Estimated by a model fitted to DFT

* zinc-blende SiC, extra, interstitial Si atom beside a vacant C site: surrogate HSE06 binding energy (positive if they attract) (v_C(0) + Si_i(0) → v_C–Si_i(0)) 4.41 eV
* baddeleyite-type HfO2, one As atom in place of a host Hf atom directly beside the Ta-on-Hf substitution: ML-predicted HSE06 pair binding energy at total charge +2 0.03 eV
* zinc-blende SiGe (F-43m), C_Si substitutional defect directly beside the S-on-Ge substitution, an ordered alloy: ML-HSE06 fixed-charge binding energy (q = +1) 0.56 eV
* CuAu-I ordered InGaAs2 (P-4m2), Ge-on-Ga substitution paired with one Ge atom in place of a host In atom at nearest-neighbour distance, an ordered alloy: ML-HSE06 binding energy evaluated at the valence band's top -0.28 eV
* wurtzite GaN (P63mc), Hf_Ga-Sn_Ga complex: ML-predicted HSE06 (remark: shallow levels aren't counted) +2/+1 thermodynamic level (from VBM) 3.09 eV
* hexagonal La2O3, substitutional rhenium on the lanthanum sublattice next to a missing lanthanum atom: ML-estimated HSE06 (remark: shallow levels aren't counted) -3/-4 charge-state transition energy above the VBM 4.86 eV
* diamond, antimony in place of one carbon atom beside germanium at a carbon site: ML-HSE06 stabilization energy of the pair in Ge_C(0) + Sb_C(+1) → Ge_C–Sb_C(+1) -2.87 eV
* zinc-blende GaAs, calcium in place of one gallium atom paired with an extra, interstitial lithium atom: ML-HSE06 binding energy (attraction positive) for Ca_Ga(-1) + Li_i(+1) → Ca_Ga–Li_i(0) 0.43 eV
* Hf0.5Zr0.5O2 in hafnia's polar orthorhombic form, with Hf and Zr in alternate (001) planes, Al on Zr's site next to P on O's site: ML-predicted HSE06 binding energy of the pair in charge state +4 3.1 eV
* diamond cubic Si (Fd-3m), Mn interstitial and Pt on the Si sublattice on neighbouring sites: ML-estimated HSE06 (remark: shallow levels aren't counted) energy of the +2/+1 transition above the valence band top 0.04 eV
* ZB InP, nearest-neighbor pair of carbon on the phosphorus site and beryllium replacing an indium atom: ML-HSE06 pair binding energy (Be_In(-1) + C_P(-1) + 3 h⁺ → Be_In–C_P(+1)) 0.16 eV
* 2H-WS2 (P63/mmc), Se replacing a S atom paired with a Ni_i interstitial: estimated HSE06 binding energy for E_F pinned at the conduction band's bottom -0.03 eV
* h-BN (P63/mmc), Li_B-W_B complex: surrogate HSE06 (remark: shallow levels aren't counted) thermodynamic charge transition level (-1/-2) from the valence band 5.27 eV
* α-Al2O3, extra, interstitial Cu atom beside Ti substituting for Al: ML-predicted HSE06 (remark: shallow levels aren't counted) ε(+1/0) − E_V 5.34 eV
* rhombohedral LaAlO3 (R-3c), C_La-Cr_i pair: surrogate HSE06 fixed-charge binding energy for C_La(0) + Cr_i(+1) → C_La–Cr_i(+1) 2.67 eV
* rutile GeO2, As on Ge's site next to Ca on Ge's site: ML-estimated HSE06 (remark: shallow levels aren't counted) +1/0 level below the conduction band minimum 3.12 eV
* monoclinic Ga2O3, Cd-on-Ga substitution as a nearest neighbour of one Mo atom in place of a host Ga atom: ML-estimated HSE06 (remark: shallow levels aren't counted) transition level below conduction band (+1/0) 1.72 eV
* MgO (Fm-3m), C at an interstitial site immediately neighbouring Cl at an interstitial site: estimated HSE06 (remark: shallow levels aren't counted) (+3/+2) level measured from the valence band maximum 1.88 eV
* Si3N4 (P63/m), C_int(-2), β-phase: ML-estimated r2SCAN hopping barrier for long-range diffusion 1.17 eV
* monoclinic ZrO2, O atom occupying a Zr site paired with a F atom at an interstitial site: ML-estimated HSE06 (remark: shallow levels aren't counted) ε(-3/-5) above the valence band maximum 4.51 eV
* ZnS (F-43m), interstitial Ga in the +3 charge state, zinc-blende: surrogate r2SCAN hopping barrier for long-range diffusion 1.34 eV
* TiO2, Fe in interstitial configuration [+4], anatase: ML-predicted r2SCAN migration barrier 0.93 eV
* wurtzite AlN, W on the Al sublattice paired with B substituting for Al at nearest-neighbour distance: ML-HSE06 stabilization energy of the pair in B_Al(0) + W_Al(+2) → B_Al–W_Al(+2) 0.34 eV
* ZnO, Ru(i)(+1), wurtzite: estimated r2SCAN migration barrier 1 eV
* bulk 2H-MoS2, one Ga atom in place of a host Mo atom immediately neighbouring one Fe atom in place of a host Mo atom: ML-predicted HSE06 reaction energy gain for Fe_Mo(0) + Ga_Mo(-3) → Fe_Mo–Ga_Mo(-3) -0.19 eV
* NiSi2 (Fm-3m), vacancy-mediated Ag diffusion, fluorite-type, on Ni's site, paired with a vacancy of Ni: ML-predicted r2SCAN migration barrier 3.57 eV
* zinc-blende cadmium telluride, vanadium hopping between interstitial positions, q=+3: ML-predicted HSE06 hybrid DFT migration barrier 1.11 eV
* bixbyite Y2O3, N interstitial, q = -1: estimated HSE06 kinetic barrier to long-range diffusion 1.7 eV
* bixbyite In2O3, Sn on interstitial sites with charge 0: surrogate r2SCAN activation energy for migration 1.32 eV
* InGaZnO4 (P2/m), nearest-neighbor pair of a N_i interstitial and an extra, interstitial H atom, an ordered alloy: surrogate HSE06 (remark: shallow levels aren't counted) (+3/+2) level measured from the valence band maximum 0.52 eV
* ZrSiO4 (I41/amd), Lu substituting for Zr beside C on the Zr site: surrogate HSE06 neutral complex dissociation energy 1.07 eV
* zinc-blende GaP, Pt_int, q = +2: surrogate r2SCAN activation energy for migration 1.04 eV